crystal & symmetry & case & theory & remark & result \\
\hline
HfSnSO7 & Pmn21 & - & ML-r2SCAN+rVV10 and r2SCAN & - & largest thickness-shear coupling k² 2.6 % \\
ErCuP2 & Pnma & - & ML-r2SCAN & - & imaginary part of the dielectric function at 633 nm 14.8 \\
CaEu6AlSb2O16 & Cmcm & evaluated at temperature T = 300 K & ML-r2SCAN & - & volumetric heat capacity at constant volume 2.51 MJ/(m³ K) \\
Ca10Sc2V5Cr3O35 & C2/m & - & ML-r2SCAN+U & - & conduction-band effective mass along c 5.9 m0 \\
Ni5Ir4Ga4 & I4/m & - & ML-r2SCAN & - & minimum plasma frequency 2.87 eV \\
HgCaGeO4 & I-4 & - & ML-r2SCAN & - & predicted minimum direct band gap 2.32 eV \\
MgTi6In & P4/mmm & - & ML-r2SCAN & - & resistivity–mean free path product along the best axis 23.0 ×10⁻¹⁶ Ω m² \\
CrBe31C16 & I-43m & - & ML-r2SCAN & - & mean acoustic wave velocity 7.23 km s⁻¹ \\
BaSrAgBiPd & C2/m & - & ML-r2SCAN+rVV10 & - & R(650 nm) 45.4 % \\
Cs2PbHf2O6 & P21/c & - & ML-r2SCAN & - & predicted minimum direct band gap 3.62 eV \\
BGaGe & Imm2 & - & ML-r2SCAN & - & ρ × λ (worst axis) 62 ×10⁻¹⁶ Ω m² \\
CaHgSi2As4 & I-4 & - & ML-r2SCAN & - & largest squared electromechanical coupling coefficient for thickness vibration 2.55 % \\
Mn9V3B4Pt4 & R-3m & - & ML-r2SCAN & - & bulk modulus 155 GPa \\
ZrTiAsGe & P63mc & - & ML-r2SCAN & - & product of electrical resistivity ρ and carrier mean free path λ 17.7 ×10⁻¹⁶ Ω m² \\
C11H14N2O5 & P21 & - & ML-r2SCAN+rVV10 shifted to the HSE06 gap & - & birefringence in the long-wavelength limit 0.204 \\
In3Mo(VO4)6 & R3 & - & ML-r2SCAN+U & - & valence-band separation Ev1 − Ev2 within the VBM spin channel 0.458 eV \\
B32 LiGa(110) deposited on cubic lanthanum phosphide (100) & - & - & ML-r2SCAN+rVV10 with HSE06 band edges & this method failed a lab check & φBp 0.57 eV \\
K4Ba2SiSb4 & Cmmm & - & ML-r2SCAN+rVV10 shifted to the HSE06 gap & - & birefringence at 589 nm 0.46 \\
La6PdAs2 & P-62m & - & ML-r2SCAN & - & C33 80 GPa \\
ordered SrLiSn0.6Ge0.4Pt & P4/mmm & - & ML-r2SCAN & - & volume-normalized absorption cross section of a small nanosphere in water (400–700 nm) 24.9 μm²/μm³ \\
CsTmSnS4 & P212121 & - & ML-r2SCAN+rVV10 & - & n-type DOS effective mass 1.59 m0 \\
Ba2BiVO6 & Cmc21 & evaluated at temperature T = 300 K & ML-r2SCAN+U & - & lattice contribution to the thermal conductivity 1.17 W/m-K \\
BaSi6 & Cmcm & - & ML-r2SCAN & - & energy of cohesion 4.40 eV/atom \\
CaMg5Pd2 & Immm & - & ML-r2SCAN & - & volume-normalized absorption cross section of a small nanosphere in water (400–700 nm) 28.8 μm²/μm³ \\